Machine-learning estimates, not calculations

Calculations on F-43m NiMnSb(100) on Cmcm VB(111) with ML-estimated r2SCAN+rVV10 yield a work of separation of 3.7 J/m².
With ML-estimated r2SCAN+rVV10, we obtain for tantalum arsenide (001) (I41md) on a silica(001) (P41212) substrate (remark: this method failed a lab check: work of separation) a work of separation of 1.4 J/m².
Calculations on cadmium selenide (100) (F-43m) on a thallium indium diselenide (211) (I4/mcm) substrate with ML-estimated r2SCAN+rVV10 yield a work of separation of 0.54 J/m².
With ML-estimated r2SCAN+rVV10, we obtain for tantalum dioxide (110) (P42/mnm) on a sodium(100) (Im-3m) substrate a work of separation of 0.91 J/m².
Calculations on barium orthotitanate (010) (P21/c) on a 4H silicon carbide (0001)B substrate with ML-estimated r2SCAN+rVV10 yield a work of separation of 1.86 J/m².
Calculations on tantalum(V) nitride (001) (Cmcm) on a zirconium diselenide (0001) (P-3m1) substrate with ML-estimated r2SCAN+rVV10 yield a work of separation of 0.56 J/m².
With ML-estimated r2SCAN+rVV10, we obtain for tungsten disilicide (101) (I4/mmm) on a Ta2Ni(101) (I4/mcm) substrate a work of separation of 4.61 J/m².
With ML-estimated r2SCAN+rVV10, we obtain for thorium mononitride (100) (Fm-3m) on a calcium tungstate (101) (I41/a) substrate (remark: this method failed a lab check: work of separation) a work of separation of 1.15 J/m².
Calculations on Fd-3m ZnFe2O4(110) on Fm-3m K2S(110) with ML-estimated r2SCAN+rVV10 yield a work of separation of 0.99 J/m².
With ML-estimated r2SCAN+rVV10, we obtain for SrGa4(112) (I4/mmm) on an indium arsenide (100) (F-43m) substrate (remark: this method failed a lab check: work of separation) a work of separation of 1.58 J/m².
With ML-estimated r2SCAN+rVV10, we obtain for Fm-3m NiSi2(111) on Fm-3m BaS(100) (remark: this method failed a lab check: work of separation) a work of separation of 0.64 J/m².
With ML-estimated r2SCAN+rVV10, we obtain for PtSb(10-10) (P63/mmc) on a lead sesquioxide (10-1) (P21/c) substrate (remark: this method failed a lab check: work of separation) a work of separation of 1.17 J/m².